Surrogate-model predictions

ML-estimated r2SCAN+rVV10 predicts that BaZnOS(110) deposited on HgCdTe2(100) [zincblende (110)] has a work of separation per unit area of 0.86 J/m2.
ML-estimated r2SCAN+rVV10 predicts that Pt(111) deposited on TbVO4(100) (remark: this method failed a lab check: work of separation) has a work of separation per unit area of 0.94 J/m2.
ML-estimated r2SCAN+rVV10 gives Ni(110) deposited on AgBr(110) (remark: this method failed a lab check: work of separation) a work of separation per unit area of 1.63 J/m2.
ML-estimated r2SCAN+rVV10 predicts that Hf3Ge2(111) deposited on ZnGeP2(110) (remark: this method failed a lab check: work of separation) has a work of separation per unit area of 2.84 J/m2.
ML-estimated r2SCAN+rVV10 gives ScGe(010) deposited on CaGe2O5(100) (remark: this method failed a lab check: work of separation) a work of separation per unit area of 2.11 J/m2.
ML-estimated r2SCAN+rVV10 gives Fm-3m MgSe(100) on P3121 Se(10-10) a work of separation per unit area of 0.25 J/m2.
ML-estimated r2SCAN+rVV10 gives the Pt(001)–ZrSi(210) (FeB structure) interface (remark: this method has passed no lab check, and failed one on pairs that react) an interface separation energy of 4.53 J/m2.
ML-estimated r2SCAN+rVV10 gives the Co(0001)–WO2(111) (tugarinovite structure) interface (remark: this method has passed no lab check, and failed one on pairs that react) an interface separation energy of 2.17 J/m2.
ML-estimated r2SCAN+rVV10 predicts that NbAs(001) deposited on Sn(110) has a work of separation per unit area of 2.92 J/m2.
ML-estimated r2SCAN+rVV10 predicts that Ho(0001) deposited on Li(111) has a work of separation per unit area of 1.55 J/m2.
ML-estimated r2SCAN+rVV10 predicts that V(110) on Nb2O5(100) (B-type pentoxide structure) (remark: this method failed a lab check: a work of adhesion's change between two substrates) has an interface separation energy of 3.91 J/m2.
ML-estimated r2SCAN+rVV10 predicts that SrSnO3(010) deposited on CsCl(100) has a work of separation per unit area of 0.65 J/m2.
ML-estimated r2SCAN+rVV10 predicts that Ni(111) deposited on Pd13Te3(100) has a work of separation per unit area of 3.21 J/m2.
ML-estimated r2SCAN+rVV10 gives ZrPtGe(101) deposited on Al(100) a work of separation per unit area of 3 J/m2.
ML-estimated r2SCAN+rVV10 gives Co2B(101) deposited on Pr(0001) a work of separation per unit area of 3.42 J/m2.
ML-estimated r2SCAN+rVV10 gives Fm-3m KBr(100) on Fm-3m BaTe(100) a work of separation per unit area of 0.22 J/m2.